Properties predicted by machine learning

Formula & Space group & System & Functional & Remark & Ionization potential (IP) [eV] \\
\hline
GaTa3N6 & Cm & (010) surface & ML-r2SCAN+rVV10 & - & 5.46 \\
C4H14N2O11S2U & C2/c & (010) surface & ML-r²SCAN & - & 6.80 \\
Nb2WMo2O14 & R-3m, no. 166 & (0001) slab & ML-r2SCAN+rVV10 & - & 8.86 \\
Li6ZnO4 & P63mc, no. 186 & (10-10) slab & ML-r²SCAN & - & 3.84 \\
Sr3Hg3As10 & Cmc21, no. 36 & (010) slab & ML-r²SCAN & - & 4.46 \\
Cs2Te3 & Pnma, no. 62 & (010) slab & ML-r2SCAN+rVV10 & - & 3.57 \\
Ba3P2 (barium phosphide) & R-3c, no. 167 & (10-11) slab & ML-r²SCAN & - & 2.56 \\
Na2Al2SiS6 & Cc, no. 9 & (100) slab & ML-r²SCAN & - & 5.67 \\
Ho2O2(CN2) & P-3m1 & (01-11) surface & ML-r²SCAN & 4f levels left out & 5.63 \\
Nb2Pd3S8 & I41/acd, no. 142 & (101) slab & ML-r²SCAN & - & 5.72 \\
InGa2AlSb4 & I-42m, no. 121 & (001) slab & ML-r2SCAN+rVV10 & - & 4.81 \\
Rb4HfO4 & P-1 & (1-11) surface & ML-r2SCAN+rVV10 & - & 3.00 \\
MgCd3S4 & Pmn21 & (010) surface & ML-r2SCAN+rVV10 & - & 6.47 \\
BiHgO2Cl & P21/m, no. 11 & (100) slab & ML-r2SCAN+rVV10 & - & 6.99 \\
Na4PbO4 (sodium orthoplumbate) & P-1, no. 2 & (101) slab & ML-r2SCAN+rVV10 & - & 4.75 \\
Cs5Ta2Nb3S10NF13 & P-1, no. 2 & (1-31) slab & ML-r²SCAN & - & 4.61 \\
Y2Se2S & C2/m & (010) surface & ML-r2SCAN+rVV10 & - & 5.46 \\
Cu3TeS3Cl & P1 & (1-10) surface & ML-r²SCAN & - & 5.28 \\
Tl2Ti2O7 & Fd-3m, no. 227 & (100) slab & ML-r2SCAN+U & - & 6.81 \\
Cd2GeS3 & Fdd2, no. 43 & (010) slab & ML-r²SCAN & - & 5.71 \\
BaSiO3 (barium metasilicate) & C2/c, no. 15 & (010) slab & ML-r²SCAN & - & 5.02 \\
orthorhombic silver indium sulfide & - & (010) slab & ML-r²SCAN & - & 6.04 \\
Sn2MgO3 & Pnma, no. 62 & (001) slab & ML-r²SCAN & - & 4.67 \\
BiGaGe7O18 & P-1, no. 2 & (001) slab & ML-r²SCAN & - & 7.66 \\
AlIrV2O8 & P-421m, no. 113 & (110) slab & ML-r²SCAN & - & 6.33 \\
NaY2Al7C7 & P-6m2, no. 187 & (0001) slab & ML-r²SCAN & - & 1.42 \\
Ba4Nb2O9 & P-3c1, no. 165 & (0001) slab & ML-r²SCAN & - & 2.69 \\
Ca2ZrTe4 & Pnma, no. 62 & (101) slab & ML-r2SCAN+rVV10 & - & 4.84 \\
Ca3InP3 & Pnma, no. 62 & (010) slab & ML-r²SCAN & - & 3.67 \\
TlIn2O3F3 & P2/c, no. 13 & (010) slab & ML-r²SCAN & - & 7.78 \\
CdSnP14 & C2, no. 5 & (001) slab & ML-r²SCAN & - & 5.21 \\
Mg2Ba2TeS3 & Pmn21, no. 31 & (010) slab & ML-r2SCAN+rVV10 & - & 5.04 \\